Surrogate-model predictions

Task: estimate the surrogate r²SCAN+rVV10 result for tetragonal Zr2Ni (101) on top of tetragonal Nb3Si (100).
Answer: interfacial work of separation 3.8 J m⁻²

Task: estimate the surrogate r²SCAN+rVV10 result for hexagonal LiPd (10-10) on top of rhombohedral NaRhO2 (10-14) (remark: this method failed a lab check: work of separation).
Answer: interfacial work of separation 1.7 J m⁻²